# Surrogate-model predictions for possibly hypothetical materials (not simulated directly)

ThCu₂P₂(0001) on orthorhombic perovskite BaTiO₃(100) by ML-r2SCAN+rVV10 with HSE06 band edges -> valence offset (film less substrate) 2.9 eV
amorphous hafnium zirconium titanium aluminum oxide (Hf₀.₅₉Zr₀.₂₁Ti₀.₁₃Al₀.₀₇O₁.₉₆₅) by ML-r²SCAN (remark: a learned potential made the glass) -> static dielectric constant 20
Ba(110)/rock salt-type TiN(001) stack by ML-r2SCAN+rVV10 (remark: this method failed a lab check) -> work of separation 1.0 J/m²
Cr23C6-type Ni₂₃B₆, neutral missing nickel atom, Ni-rich conditions by ML-r²SCAN -> defect formation energy 1.0 eV